Machine-learning estimates, not calculations

[ML-estimated HSE06] BN (space group F-43m), C on B's site next to Ta on B's site: binding energy for (C(B)–Ta(B))^••• from C(B)^• + Ta(B)^•• (energy cost of separating the pair) = -1.2 eV
[surrogate HSE06] 4H-SiC, Ga-O pair (GaC–OC): binding energy for (Ga(C)–O(C))^× from Ga(C)′ + O(C)^• (energy cost of separating the pair) = 1.14 eV
[ML-estimated HSE06] alpha-Al2O3, As-C pair (AsAl–CO) (remark: shallow levels aren't counted): trap level Et − Ev (+8/+6) = 0.32 eV
[estimated HSE06] InGaZnO4 (space group P2/m), Cd on Ga's site next to Sn on Zn's site, an ordered alloy: binding energy for (Cd(Ga)–Sn(Zn))^• from Cd(Ga)′ + Sn(Zn)^•• (energy cost of separating the pair) = 0.74 eV
[ML-HSE06] monoclinic HfO2, Al-Mn pair (AlHf–MnHf): binding energy for (Al(Hf)–Mn(Hf))^• from Al(Hf)^× + Mn(Hf)^• (energy cost of separating the pair) = 0.69 eV
[ML-r²SCAN] anatase TiO2 (space group I4_1/amd, no. 141), diffusion of O-site I via O vacancies, q=+3: migration barrier = 2.22 eV
[ML-predicted HSE06] zircon-type ZrSiO4, Ga-Ta pair (GaZr–TaZr): binding energy for (Ga(Zr)–Ta(Zr))′ from Ga(Zr)′ + Ta(Zr)^× (energy cost of separating the pair) = 0.1 eV
[estimated HSE06] Si2N2O (space group Cmc2_1, no. 36), Sc-vacancy pair (ScSi–VSi): binding energy for neutral pair from neutral constituents (energy cost of separating the pair) = 2.22 eV
[ML-HSE06] 2H-MoS2 (space group P63/mmc), La on Mo's site next to interstitial C: binding energy for neutral pair from neutral constituents (energy cost of separating the pair) = 1.61 eV
[estimated HSE06] cubic Y2O3, H in an interstitial position paired with vanadium in an interstitial position (remark: shallow levels aren't counted): trap depth Ec − Et (+1/0) = 1.78 eV
[ML-estimated HSE06] beta-Ga2O3, Cu-Se pair (CuGa–SeO) (remark: shallow levels aren't counted): trap level Et − Ev (+4/+2) = 1.07 eV
[ML-HSE06] bulk 2H-WS2 (space group P6_3/mmc, no. 194), Cr interstitial migration, q=0: migration barrier = 1.1 eV
[estimated HSE06] wurtzite AlN, Mg-Cr pair (Mg(Al)–Cr(i)) (remark: shallow levels aren't counted): trap level Et − Ev (+1/0) = 2.55 eV
[surrogate HSE06] C (space group Fd-3m), Ni on C's site next to interstitial N (remark: shallow levels aren't counted): trap level Et − Ev (−1/−2) = 4.82 eV
[ML-estimated HSE06] diamond cubic Si, Be-K pair (Be(i)–K(i)): binding energy for (Be(i)–K(i))^• from Be(i)^× + K(i)^• (energy cost of separating the pair) = 0.44 eV
[estimated r²SCAN] tetragonal ZrO2 (space group P4_2/nmc, no. 137), Ga interstitial migration, q=+1: migration barrier = 1.68 eV